{"compound": "monoclinic ZrSe3 (001) covered by orthorhombic PdS2 (001)", "method": "ML-r2SCAN+rVV10 with HSE06 band edges", "valence-band offset (PdS2 minus ZrSe3) [eV]": 0.34}
{"compound": "orthorhombic NaCdZn2F7", "space_group": "No. 74", "method": "ML-r2SCAN meta-GGA", "hole effective mass [mₑ]": 2.31}
{"compound": "PbY5Te4", "space_group": "I4/m", "system": "(001) surface", "method": "ML-RPBE", "DFT-RPBE adsorption energy E_ads of C [eV]": 3.32}
{"compound": "In0.5625Al0.4375P/In0.6875Al0.3125As0.5625P0.4375 on GaAs(110)", "method": "ML-HSE06 + spin-orbit coupling", "remark": "this method failed a lab check", "conduction-band offset (In0.6875Al0.3125As0.5625P0.4375 minus In0.5625Al0.4375P) [eV]": -0.15}
{"compound": "KY(CO3)2", "space_group": "C2/c", "method": "ML-r2SCAN meta-GGA", "static dielectric constant": 7.5}
{"compound": "orthorhombic Ti2TaO2N3", "space_group": "No. 63", "system": "Ti-site Nb", "method": "an ML model of the study of a defect (r2SCAN, against HSE06's band edges)", "remark": "further charges may be stable", "ΔHf of the defect at EF = E_VBM + Eg/2 in its most favorable growth limit [eV]": -0.20}
{"compound": "monoclinic Rb2Te(SO4)2·6H2O", "space_group": "No. 14", "system": "(010)-oriented surface, from the bulk band edges", "method": "ML-HSE06 hybrid DFT", "ionisation energy [eV]": 7.59}
{"compound": "Ba(110) on ZrSiO4(100) (zircon structure)", "method": "ML-r2SCAN+rVV10 with HSE06 band edges", "electron injection barrier [eV]": 1.04}
{"compound": "hexagonal La2RhPtP2", "space_group": "No. 187", "method": "ML-r2SCAN meta-GGA", "modulus of elasticity in shear [GPa]": 44.3}
{"compound": "Sn2Se3", "space_group": "R-3", "method": "ML-r2SCAN+D4", "modulus of elasticity in shear [GPa]": 13.6}
{"compound": "amorphous Co70Ga30 oxynitride with 47% N", "method": "ML-r2SCAN with HSE06's shift", "remark": "a learned potential made the glass; this method failed a lab check", "predicted Tauc gap [eV]": 2.83}
{"compound": "In0.375Al0.0625Ga0.5625P/In0.5Al0.5As0.1875P0.8125 heterojunction grown on GaAs(110)", "method": "ML-HSE06 + spin-orbit coupling", "remark": "this method failed a lab check", "valence-band offset (In0.375Al0.0625Ga0.5625P minus In0.5Al0.5As0.1875P0.8125) [eV]": 0.08}